BaZrO3–PbSnO3 heterointerface on SrHfO3(001) by an ML model of a dielectric-dependent hybrid+SOC (remark: this method failed a lab check) => hole barrier from the first layer into the second -0.84 eV
β-Al1.5In0.25Ga0.25O3–β-(In0.25Ga0.75)2O3 heterointerface on β-Ga2O3(010) by an ML model of a dielectric-dependent hybrid+SOC (remark: this method failed a lab check) => hole barrier from the first layer into the second -0.22 eV
La0.5Bi0.5Al0.75Sc0.25O3–BiLuO3 heterointerface on Ca0.5Pb0.5Zr0.5Ge0.5O3(001) by an ML model of a dielectric-dependent hybrid+SOC (remark: this method failed a lab check) => hole barrier from the first layer into the second -0.95 eV
PbTi0.25Ge0.75O3–NaSbO3 heterointerface on NaSbO3(001) by an ML model of a dielectric-dependent hybrid+SOC (remark: this method failed a lab check) => hole barrier from the first layer into the second 1.97 eV
AgNbO3–KNbO3 heterointerface on Ba0.5Sr0.5ZrO3(001) by an ML model of a dielectric-dependent hybrid+SOC (remark: this method failed a lab check) => hole barrier from the first layer into the second 0.41 eV
CaSnO3–PbSnO3 heterointerface on LaScO3(001) by an ML model of a dielectric-dependent hybrid+SOC (remark: this method failed a lab check) => hole barrier from the first layer into the second -1.23 eV
La0.5Y0.5Al0.5Sc0.5O3–Ba0.5Ca0.5Zr0.25Hf0.75O3 heterointerface on AgTa0.25Nb0.75O3(001) by an ML model of a dielectric-dependent hybrid+SOC (remark: this method failed a lab check) => hole barrier from the first layer into the second 0.45 eV
Ba0.5Ca0.5SnO3/LaAl0.5Y0.5O3 on SrTiO3(001) by an ML model of a dielectric-dependent hybrid+SOC (remark: this method failed a lab check) => hole barrier from the first layer into the second -0.73 eV
SrHfO3/Ba0.5Sr0.5Hf0.25Ti0.75O3 on SrTiO3(001) by an ML model of a dielectric-dependent hybrid+SOC (remark: this method failed a lab check) => hole barrier from the first layer into the second -0.51 eV
Ba0.5Ca0.5Hf0.25Sn0.75O3–BaTiO3 heterointerface on LaIn0.5Lu0.5O3(001) by an ML model of a dielectric-dependent hybrid+SOC (remark: this method failed a lab check) => hole barrier from the first layer into the second -0.94 eV
BaHf0.75Ti0.25O3–Ba0.5Sr0.5ZrO3 heterointerface on PbSnO3(001) by an ML model of a dielectric-dependent hybrid+SOC (remark: this method failed a lab check) => hole barrier from the first layer into the second 0.22 eV
YAlO3–NaSbO3 heterointerface on KSbO3(001) by an ML model of a dielectric-dependent hybrid+SOC (remark: this method failed a lab check) => hole barrier from the first layer into the second 0.46 eV